Compound  Symmetry  Functional  vib. free energy (1000 K) [meV atom⁻¹]
Hg(HF)2(SbF6)2  P-1, triclinic  ML-r2SCAN+rVV10  -257
Ca3N2  Pn-3m, cubic  ML-r2SCAN  -274
Li2LuSiN3  C2/m, monoclinic  ML-r2SCAN  -157
Hf5WC6  C2/m, monoclinic  ML-r2SCAN  -222
Cd3Te2Se  Cc, monoclinic  ML-r2SCAN+rVV10  -529
Cu3AlC  Pm-3m, cubic  ML-r2SCAN  -331
Li3CaNb4AlO14  P-1, triclinic  ML-r2SCAN  -188
Mg6CoO8  Fm-3m, cubic  ML-r2SCAN+U  -146
AgCa2InS4  I-42m  ML-r2SCAN  -406
LuGaSiO5  P21  ML-r2SCAN  -178
BaCd3S4  P2/c, monoclinic  ML-r2SCAN  -447
Mg3Ta3PO13  I23, cubic  ML-r2SCAN  -177